Approximate values from a learned model for possibly hypothetical materials.

When a Ti8Se3(20-1)/Cu3TaSe4(110) stack is calculated with ML-r²SCAN+rVV10 (remark: this method failed a lab check), the work of separation is 2.2 J m⁻².

When tetragonal SrIr4Ga2Sn4 (No. 121) is calculated with ML-r²SCAN, the m_e* is 0.8 m_0.

We ran ML-r²SCAN+rVV10 on glassy Al0.73W0.14Ge0.13O1.775 (remark: a learned potential made the glass) and found that its dens. is 4.1 g/cm³.

We ran ML-r²SCAN with HSE06's shift on glassy Te67Zn33 (remark: a learned potential made the glass; this method failed a lab check) and found that its predicted Tauc gap energy E_T is 1.0 eV.